Estimated by a model fitted to DFT

ferroelectric orthorhombic HfO2, Lu substituting for Hf paired with Sr occupying one Hf site at nearest-neighbour distance by ML-HSE06 → complex binding energy with E_F at the conduction band's bottom -0.3 eV